Machine-learning estimates for materials that may not exist (not simulated directly):

[ML-DFT (r2SCAN)] CdZn2Mg2Te5 in I-4, #82 (remark: without LO-TO splitting): maximum zone-center phonon frequency (no LO-TO splitting) = 263 1/cm
[ML-r²SCAN+rVV10] Ag (001) on top of valentinite-type Sb2O3 (100) (remark: this method failed a lab check): ideal work of separation (W_sep) = 0.38 J/m²
[ML-DFT (r2SCAN)] CdKCsO2 in I4mm, #107: ΔH_f = -1.25 eV per atom
[ML-DFT (r2SCAN)] In2Bi5Te2 in Cmce, #64: electrical resistivity at 300 K = 144 μΩ cm
[ML-DFT (r2SCAN)] GaPt2NbO8 in P2/c, (211) surface: ionization potential = 6.45 eV
[ML-DFT (r2SCAN)] (1 0 1) SnFeCu2S4 surface in I-42m, #121, from the bulk band edges: ionization potential = 5.43 eV
[ML-r²SCAN with HSE06 band edges] TiNi2Ga on ZnO(0001) (remark: this method failed a lab check): n-type barrier height = -0.83 eV
[ML-DFT (r2SCAN)] omega-phase Ti, dilute-limit Pt incorporation: solution enthalpy referenced to the pure solute element = -1.81 eV
[ML-DFT (r2SCAN)] GaCa2PN4 in P2_1, #4: bulk modulus K = 133 GPa
[ML-DFT (r2SCAN)] ordered Co4Ga0.5Al2.5 in Cmmm, #65: estimated band gap E_g = 0.00 eV
[ML-DFT (r2SCAN)] a-Co32B22Ni37Si9 (remark: a learned potential made the glass): energy of formation = -0.11 eV per atom
[ML-DFT (r2SCAN)] crystalline CdRh gate on a-Al2O3, with 4.5 O/nm² at the interface (remark: a learned potential made the glass): W_sep (unrelaxed) = 2.28 J/m²
[ML-DD-RSH-CAM] V3AlO9 in C2/c, #15, Si_{Al} (remark: further charges may be stable): (+/0) charge transition level above the VBM = 3.66 eV
[ML-r²SCAN+rVV10] double-layer WCl3 (remark: this method failed a lab check): interfacial work of separation = 0.224 J/m²
[ML-DFT (r2SCAN)] largely disordered AgAl gate on a-HfSiO4 (remark: a learned potential made the glass): W_sep (unrelaxed) = 1.20 J/m²
[ML-DFT (r2SCAN)] (2 1 0) GaRh surface in Pm-3m, #221: surface energy σ = 1.60 J/m²